Surrogate-model predictions

{"compound": "SiO2(100) (rutile structure)–Ce(001) interface", "method": "ML-estimated r2SCAN+rVV10", "remark": "this method failed a lab check: a work of adhesion's change between two substrates", "work of separation [J/m²]": 1.1}